{"compound": "junction between PbTiO3 and Ca0.5Pb0.5Sn0.5Ti0.5O3, (001) orientation, at the in-plane lattice constant of LSAT", "method": "an ML model of a dielectric-dependent hybrid + SOC", "remark": "this method failed a lab check", "Ev(PbTiO3) - Ev(Ca0.5Pb0.5Sn0.5Ti0.5O3) [eV]": 0.07}
{"compound": "junction between La0.5Bi0.5Al0.25Sc0.75O3 and NaNbO3, (001) orientation, at the in-plane lattice constant of SrSnO3", "method": "an ML model of a dielectric-dependent hybrid + SOC", "remark": "this method failed a lab check", "Ev(La0.5Bi0.5Al0.25Sc0.75O3) - Ev(NaNbO3) [eV]": 0.46}
{"compound": "junction between β-(Al0.75In0.25)2O3 and β-(In0.125Ga0.875)2O3, (−201) orientation, at the in-plane lattice constant of β-Al0.25Ga1.75O3", "method": "an ML model of a dielectric-dependent hybrid + SOC", "remark": "this method failed a lab check", "Ev(β-Al1.5In0.5O3) - Ev(β-In0.25Ga1.75O3) [eV]": -0.19}
{"compound": "junction between β-(Al0.625Ga0.375)2O3 and β-Al1.25In0.5Ga0.25O3, (010) orientation, at the in-plane lattice constant of β-AlIn0.25Ga0.75O3", "method": "an ML model of a dielectric-dependent hybrid + SOC", "remark": "this method failed a lab check", "Ev(β-Al1.25Ga0.75O3) - Ev(β-Al1.25In0.5Ga0.25O3) [eV]": 0.07}
{"compound": "junction between KTaO3 and LaLuO3, (001) orientation, at the in-plane lattice constant of CaZrO3", "method": "an ML model of a dielectric-dependent hybrid + SOC", "remark": "this method failed a lab check", "Ev(KTaO3) - Ev(LaLuO3) [eV]": -0.46}
{"compound": "junction between BiAlO3 and BaHf0.25Ge0.75O3, (001) orientation, at the in-plane lattice constant of NaSbO3", "method": "an ML model of a dielectric-dependent hybrid + SOC", "remark": "this method failed a lab check", "Ev(BiAlO3) - Ev(BaHf0.25Ge0.75O3) [eV]": 0.93}
{"compound": "junction between β-(Al0.125Ga0.875)2O3 and β-Al0.5In0.5GaO3, (010) orientation, at the in-plane lattice constant of β-Ga2O3", "method": "an ML model of a dielectric-dependent hybrid + SOC", "remark": "this method failed a lab check", "Ev(β-Al0.25Ga1.75O3) - Ev(β-Al0.5In0.5GaO3) [eV]": -0.19}
{"compound": "La0.5Bi0.5ScO3/SrHfO3 on YLuO3(001)", "method": "an ML model of a dielectric-dependent hybrid + SOC", "remark": "this method failed a lab check", "Ev(La0.5Bi0.5ScO3) - Ev(SrHfO3) [eV]": 1.18}
{"compound": "β-Ga2O3/β-Al1.25Ga0.75O3 on β-Al0.75Ga1.25O3(001)", "method": "an ML model of a dielectric-dependent hybrid + SOC", "remark": "this method failed a lab check", "Ev(β-Ga2O3) - Ev(β-Al1.25Ga0.75O3) [eV]": 0.20}
{"compound": "junction between PbSnO3 and PbHf0.25Sn0.75O3, (001) orientation, at the in-plane lattice constant of PrScO3", "method": "an ML model of a dielectric-dependent hybrid + SOC", "remark": "this method failed a lab check", "Ev(PbSnO3) - Ev(PbHf0.25Sn0.75O3) [eV]": -0.01}
{"compound": "junction between YScO3 and Sr0.5Ca0.5Sn0.25Ti0.75O3, (001) orientation, at the in-plane lattice constant of KTaO3", "method": "an ML model of a dielectric-dependent hybrid + SOC", "remark": "this method failed a lab check", "Ev(YScO3) - Ev(Sr0.5Ca0.5Sn0.25Ti0.75O3) [eV]": 0.07}
{"compound": "junction between AgTaO3 and Ba0.5Ca0.5HfO3, (001) orientation, at the in-plane lattice constant of SrHfO3", "method": "an ML model of a dielectric-dependent hybrid + SOC", "remark": "this method failed a lab check", "Ev(AgTaO3) - Ev(Ba0.5Ca0.5HfO3) [eV]": 1.01}
{"compound": "junction between La0.5Y0.5ScO3 and KTa0.25Nb0.75O3, (001) orientation, at the in-plane lattice constant of Ba0.5Pb0.5HfO3", "method": "an ML model of a dielectric-dependent hybrid + SOC", "remark": "this method failed a lab check", "Ev(La0.5Y0.5ScO3) - Ev(KTa0.25Nb0.75O3) [eV]": -0.32}
{"compound": "junction between β-Al0.25In0.25Ga1.5O3 and β-AlGaO3, (001) orientation, at the in-plane lattice constant of β-Al0.75Ga1.25O3", "method": "an ML model of a dielectric-dependent hybrid + SOC", "remark": "this method failed a lab check", "Ev(β-Al0.25In0.25Ga1.5O3) - Ev(β-AlGaO3) [eV]": 0.18}
{"compound": "CaHf0.25Ti0.75O3/KTa0.75Sb0.25O3 on LaScO3(001)", "method": "an ML model of a dielectric-dependent hybrid + SOC", "remark": "this method failed a lab check", "Ev(CaHf0.25Ti0.75O3) - Ev(KTa0.75Sb0.25O3) [eV]": 0.27}
{"compound": "junction between KTaO3 and Ba0.5Ca0.5HfO3, (001) orientation, at the in-plane lattice constant of PrScO3", "method": "an ML model of a dielectric-dependent hybrid + SOC", "remark": "this method failed a lab check", "Ev(KTaO3) - Ev(Ba0.5Ca0.5HfO3) [eV]": 0.32}
{"compound": "junction between BaSnO3 and AgNbO3, (001) orientation, at the in-plane lattice constant of LaScO3", "method": "an ML model of a dielectric-dependent hybrid + SOC", "remark": "this method failed a lab check", "Ev(BaSnO3) - Ev(AgNbO3) [eV]": -1.24}
{"compound": "junction between β-Al0.5In0.25Ga1.25O3 and β-AlIn0.5Ga0.5O3, (−201) orientation, at the in-plane lattice constant of β-AlGaO3", "method": "an ML model of a dielectric-dependent hybrid + SOC", "remark": "this method failed a lab check", "Ev(β-Al0.5In0.25Ga1.25O3) - Ev(β-AlIn0.5Ga0.5O3) [eV]": -0.09}
{"compound": "junction between PbZr0.75Ti0.25O3 and LaScO3, (001) orientation, at the in-plane lattice constant of BaSnO3", "method": "an ML model of a dielectric-dependent hybrid + SOC", "remark": "this method failed a lab check", "Ev(PbZr0.75Ti0.25O3) - Ev(LaScO3) [eV]": 0.83}
{"compound": "SrZrO3/Sr0.5Ca0.5Zr0.75Ti0.25O3 on PbSnO3(001)", "method": "an ML model of a dielectric-dependent hybrid + SOC", "remark": "this method failed a lab check", "Ev(SrZrO3) - Ev(Sr0.5Ca0.5Zr0.75Ti0.25O3) [eV]": -0.21}
{"compound": "junction between LaAl0.75In0.25O3 and AgTaO3, (001) orientation, at the in-plane lattice constant of BaTiO3", "method": "an ML model of a dielectric-dependent hybrid + SOC", "remark": "this method failed a lab check", "Ev(LaAl0.75In0.25O3) - Ev(AgTaO3) [eV]": -0.60}
{"compound": "junction between KTaO3 and CaZr0.75Sn0.25O3, (001) orientation, at the in-plane lattice constant of La0.5Y0.5Sc0.5Lu0.5O3", "method": "an ML model of a dielectric-dependent hybrid + SOC", "remark": "this method failed a lab check", "Ev(KTaO3) - Ev(CaZr0.75Sn0.25O3) [eV]": 0.48}
{"compound": "junction between LaAl0.25Sc0.75O3 and PbTi0.25Ge0.75O3, (001) orientation, at the in-plane lattice constant of K0.5Ag0.5Ta0.75Sb0.25O3", "method": "an ML model of a dielectric-dependent hybrid + SOC", "remark": "this method failed a lab check", "Ev(LaAl0.25Sc0.75O3) - Ev(PbTi0.25Ge0.75O3) [eV]": -0.95}
{"compound": "junction between NaTaO3 and BiInO3, (001) orientation, at the in-plane lattice constant of Ba0.5Sr0.5TiO3", "method": "an ML model of a dielectric-dependent hybrid + SOC", "remark": "this method failed a lab check", "Ev(NaTaO3) - Ev(BiInO3) [eV]": -0.96}
{"compound": "junction between K0.5Ag0.5NbO3 and Ba0.5Sr0.5TiO3, (001) orientation, at the in-plane lattice constant of K0.5Na0.5NbO3", "method": "an ML model of a dielectric-dependent hybrid + SOC", "remark": "this method failed a lab check", "Ev(K0.5Ag0.5NbO3) - Ev(Ba0.5Sr0.5TiO3) [eV]": 0.09}
{"compound": "BaTiO3/PbZr0.75Ti0.25O3 on Ba0.5Sr0.5Zr0.75Sn0.25O3(001)", "method": "an ML model of a dielectric-dependent hybrid + SOC", "remark": "this method failed a lab check", "Ev(BaTiO3) - Ev(PbZr0.75Ti0.25O3) [eV]": -0.46}
{"compound": "junction between PbSnO3 and K0.5Ag0.5NbO3, (001) orientation, at the in-plane lattice constant of SrTiO3", "method": "an ML model of a dielectric-dependent hybrid + SOC", "remark": "this method failed a lab check", "Ev(PbSnO3) - Ev(K0.5Ag0.5NbO3) [eV]": 0.10}
{"compound": "junction between SrZrO3 and PbSnO3, (001) orientation, at the in-plane lattice constant of BaZr0.25Ti0.75O3", "method": "an ML model of a dielectric-dependent hybrid + SOC", "remark": "this method failed a lab check", "Ev(SrZrO3) - Ev(PbSnO3) [eV]": -0.99}
{"compound": "junction between YInO3 and NaSbO3, (001) orientation, at the in-plane lattice constant of KTa0.25Nb0.75O3", "method": "an ML model of a dielectric-dependent hybrid + SOC", "remark": "this method failed a lab check", "Ev(YInO3) - Ev(NaSbO3) [eV]": 0.71}
{"compound": "β-In0.5Ga1.5O3/β-Al0.25Ga1.75O3 on β-Al1.25In0.25Ga0.5O3(010)", "method": "an ML model of a dielectric-dependent hybrid + SOC", "remark": "this method failed a lab check", "Ev(β-In0.5Ga1.5O3) - Ev(β-Al0.25Ga1.75O3) [eV]": 0.06}
{"compound": "junction between PbHf0.25Ti0.75O3 and NaSbO3, (001) orientation, at the in-plane lattice constant of Ba0.5Sr0.5TiO3", "method": "an ML model of a dielectric-dependent hybrid + SOC", "remark": "this method failed a lab check", "Ev(PbHf0.25Ti0.75O3) - Ev(NaSbO3) [eV]": 1.73}
{"compound": "BaHf0.25Ti0.75O3/Ba0.5Pb0.5Zr0.75Ge0.25O3 on Sr0.5Ca0.5TiO3(001)", "method": "an ML model of a dielectric-dependent hybrid + SOC", "remark": "this method failed a lab check", "Ev(BaHf0.25Ti0.75O3) - Ev(Ba0.5Pb0.5Zr0.75Ge0.25O3) [eV]": -0.79}